Estimated by a model fitted to DFT

4H-silicon carbide, vacancy-mediated In diffusion on the Si sublattice, charge state -2
functional: surrogate r2SCAN meta-GGA
migration barrier: 3.72 eV

tetragonal zirconium dioxide, migration of the Al interstitial, charge state +1
functional: ML-predicted r2SCAN meta-GGA
migration barrier: 1.8 eV

theta-aluminum oxide (C2/m), complex of an Ag substitutional on Al and the Co interstitial
functional: estimated HSE06 hybrid DFT
remark: shallow levels aren't counted
(-1/-2) double acceptor level above the valence band: 6.46 eV

cassiterite (stannic oxide), complex of a La substitutional on Sn and the Li interstitial
functional: surrogate HSE06 hybrid DFT
binding energy (positive means attraction) for neutral pair from neutral constituents: 2.71 eV